To the reader: each result here is what a machine-learned model estimates the named functional would give, not a calculation or measurement. Some random noise has been added.

For a system consisting of the Te_Si substitutional defect at the interface of Si(110) with an overlayer of MoNi3 (remark: an idealized interface), the ML-r2SCAN dopant segregation energy (best interface site relative to the semiconductor interior, negative if the interface is preferred) is -1.7 eV.
For Na at a site normally held by Si and the Cu interstitial side by side in Si, ML-HSE06 gives the binding energy (neutral pair relative to its separate neutral parts, positive if bound) as 2.6 eV.
With the ML-r2SCAN+rVV10 functional, the interfacial work of separation for an interface holding 7.6e14 Ti atoms per square centimetre between Mg(0001) and LaB6(111) (calcium hexaboride structure) (remark: this method has passed no lab check, and failed one on pairs that react) works out to 1.9 J/m².
Result for substitutional P on the Si site in the first coordination shell of W at a site normally held by Ge in SiGe, ordered as zinc blende (the real alloy is random) (remark: all defects neutral), ML-HSE06 level, pairwise binding energy: 1.7 eV.
System: a film of Na(110) on TaN-ended ε-TaN-type TaN(0001) with Cl at an areal density of 2.1 nm^-2 at the interface (remark: this method has passed no lab check, and failed one on pairs that react); functional: ML-r2SCAN+rVV10; work of separation after relaxation: 2.1 J/m2.
Based on ML-HSE06, the association energy (energy released on pairing, with all species neutral) for a single Y atom replacing Hf immediately neighbouring the O interstitial in hafnon, HfSiO4 is estimated at 0.7 eV.
Based on ML-r2SCAN+rVV10, the relaxed adhesion energy (work per area to split the interface, minimized over which surface keeps the impurity) for the Al3Sc(111)/4H-type SiC(11-20) junction incorporating 4.7 atoms/nm² of Cr (remark: this method failed its lab check) is estimated at 3.2 J/m2.
As for the NiAl(110)/Y-ended aluminium diboride-type YB2(11-21) stack with N at 0.54 monolayer coverage between the layers (remark: this method has passed no lab check, and failed one on pairs that react), the relaxed work of adhesion with ML-r2SCAN+rVV10 comes out at about 1.1 J/m2.
Here the interface segregation energy (lowest-energy interface site minus semiconductor bulk site) for the TiPt3/Si(110) heterointerface hosting an interstitial H atom (remark: an idealized interface) is given by ML-r2SCAN as -0.79 eV.
In this work, the defect binding energy (pair and separate parts all uncharged, positive means bound) for a substitutional O atom and substitutional Na in adjacent positions in the Si lattice at the ML-HSE06 level is 3.4 eV.
Our ML-HSE06 estimate of the attachment energy (one extra neutral interstitial joining a neutral cluster, positive if bound) for the vacancy-centred SnV cluster in Si with one Ti atom in an interstitial position attached is 2.5 eV.
What does ML-r2SCAN+rVV10 give for the relaxed adhesion energy (work per area to split the interface, minimized over which surface keeps the impurity) of the Ni(001)/corundum-type Al2O3(11-20) stack with F at a coverage of 0.58 ML between the layers (remark: this method failed a lab check: a work of adhesion's change between two substrates)? 2.2 J/m2.
For an interstitial Al atom at the interface between WGe2 (MoSi2 type) and Si(001) (remark: an idealized interface), ML-r2SCAN gives the segregation energy (energy change on moving the dopant from inside the semiconductor to its most stable interface site) as about -2.6 eV.
In the case of the nearest-neighbour configuration of one Te atom in place of a host Si atom and Ta on a host lattice site in Si (remark: all defects neutral), the binding energy from ML-HSE06 is about 1.52 eV.
For a system consisting of a substitutional Te atom at the interface of Si(110) with an overlayer of Ru (hcp) (remark: an idealized interface), the ML-r2SCAN interface segregation energy is -1.74 eV.
In the ML-HSE06 description of the dopant-decorated vacancy SbV in Si after capturing an interstitial O atom, the interstitial detachment energy (cost of moving the added interstitial far from the cluster, all species neutral) is 2.50 eV.
